Estimated by a model fitted to DFT

Within ML-HSE06, the Cu_i-Al_Si complex in tetragonal HfSiO4 [I4_1/amd] is found to have a binding energy Eb (positive if bound) for (Al_Si-Cu_i)[+2] from Al_Si[0] + Cu_i[+2] of 1.37 eV.
Within surrogate HSE06, Ni on Ga's site next to Y on Ga's site in wurtzite GaN [P63mc] is found to have a binding energy Eb (positive if bound) for (Ni_Ga-Y_Ga)[+1] from Ni_Ga[+1] + Y_Ga[0] of 0.18 eV.
The Ga_Si-F_O complex in orthorhombic Si2N2O [Cmc2_1] was studied in ML-estimated HSE06, where its binding energy Eb (positive if bound) for neutral pair from neutral constituents equals 5.34 eV.
Within ML-predicted HSE06, the Cl_i-Ga_Ti complex in rutile TiO2 is found to have a binding energy Eb (positive if bound) for (Ga_Ti-Cl_i)[-2] from Ga_Ti[-1] + Cl_i[-1] of 0.19 eV.
The Cu_i-N_As complex in CuAu-I ordered InGaAs2 [P-4m2] (compositionally ordered alloy) was studied in ML-estimated HSE06, where its binding energy Eb (positive if bound) for (N_As-Cu_i)[+1] from N_As[0] + Cu_i[+1] equals 0.12 eV.
The Fe_Ga-F_P complex in zinc blende GaP [F-43m] was studied in estimated HSE06, where its binding energy Eb (positive if bound) for (F_P-Fe_Ga)[-1] from F_P[0] + Fe_Ga[-1] equals 0.69 eV.
The Na_i-Si_B complex in zinc blende BN was studied in estimated HSE06, where its binding energy Eb (positive if bound) for (Si_B-Na_i)[0] from Si_B[0] + Na_i[0] equals 2.01 eV.
The O_P-Ga_In complex in zinc blende InP [F-43m] was studied in surrogate HSE06, where its binding energy Eb (positive if bound) for neutral pair from neutral constituents equals 0.12 eV.
The V_Zr-Al_Zr complex in monoclinic ZrO2 was studied in ML-HSE06, where its binding energy Eb (positive if bound) for (Al_Zr-V_Zr)[-3] from Al_Zr[-1] + V_Zr[-2] equals 0.7 eV.
The Cu_i-Hf_Al complex in θ-Al2O3 [C2/m] was studied in estimated HSE06, where its binding energy Eb (positive if bound) for (Hf_Al-Cu_i)[-1] from Hf_Al[0] + Cu_i[-1] equals 1.4 eV.
Within ML-HSE06, B on Si's site next to Mg on Si's site in 4H-SiC [P63mc] is found to have a binding energy Eb (positive if bound) for neutral pair from neutral constituents of 0.89 eV.
The Co_i-N_O complex in C-type Sc2O3 was studied in estimated HSE06, where its binding energy Eb (positive if bound) for (N_O-Co_i)[+7] from N_O[+4] + Co_i[+3] equals -2.42 eV.